Estimates, from a fitted model

# ML-estimated H_V [GPa]; ML-estimated coefficient of linear thermal expansion [10⁻⁶/K]; ML-estimated Debye temperature [K]; ML-estimated volume per atom [Å³]; ML-estimated bulk modulus K [GPa]
SiP6 5.9 8.5 370 19.4 33.9
Cs0.96Rb0.04ReO4 1.5 36.9 160 21 17.4
Na0.9Cr0.72Fe0.28As 3.2 21.2 250 19.2 44.9
CsGaZrTe3 1.5 22.7 150 35 20.9
GdMn5FeSn6 3.8 17.2 300 18.5 77
Ta0.45V0.55C 32 7.7 710 10.1 308
Co1.4Cr0.6FeGe 6.2 12.2 400 11.8 188
cubic Y0.1044Nb0.4176Co2.025Mo0.453 (Fd-3m) 11 9.2 420 12.9 227